Estimates, from a fitted model

# ML-estimated modulus of compression [gigapascals]
Na2 O5 Se2 | 29.6
Fe0.75Mg0.75Al0.495Co1.005O4 | 178
Ba0.04Ca0.96B6 | 166
As1 S1 Zr1 | 114
Al13 C2 | 95
Ge3 Mn1 Sr3 | 46.0
C1 Se4 (Pm-3m) | 14.7
Cr1 Ga2 | 90